Predictions of a model fitted to DFT for known or invented materials (not calculations)

[ML-r2SCAN] YNi2SnSi (yttrium nickel tin silicide) (#107): lowest volume plasmon energy E_p = 16 eV
[ML-r2SCAN] Al-Ta-Rh compound AlTa6Rh (#38): lowest volume plasmon energy E_p = 22 eV